| formula | space group | theory | estimated energy band gap [eV] |
|---|---|---|---|
| Lu2Ti2O7 | Fd-3m | ML-GW (G0W0@r²SCAN) | 4.59 |
| K2GdCl5 | Pnma, No. 62 | ML-HSE06 | 5.97 |
| InGeTe3 | C2/m, No. 12 | ML-HSE06 | 0.69 |
| CuGaCOCl4 | P-1, No. 2 | ML-HSE06 | 5.08 |
| C5H6N6S4 | P-1, No. 2 | ML-HSE06 | 2.94 |
| durangite (NaAl(AsO4)F) | - | ML-HSE06 | 6.06 |
| CuIn2S3Cl | Cm, No. 8 | ML-HSE06 | 1.46 |
| CoGeO4 | I4_1md, No. 109 | ML-HSE06 | 1.42 |
| Cu6Cd3CaGe2S12 | I-42m | ML-HSE06 | 1.73 |
| KTl2YS3 | Pmma, No. 51 | an ML model of an optimally tuned hybrid with spin-orbit coupling | 1.87 |
| Cs2HfI4Br2 | P42/mnm | ML-HSE06 | 3.13 |
| La5Si2Bi | I4/mcm, No. 140 | ML-HSE06 | 0.00 |
| LiCuGa2S4 | C2, No. 5 | ML-HSE06 | 2.87 |
| SrCuIn5 | C2/c, No. 15 | ML-HSE06 | 0.00 |
| Ba24Sr11CaO36 | Pmm2 | ML-HSE06 | 3.62 |
| NaZnInCl6 | P-31c | ML-HSE06 | 5.06 |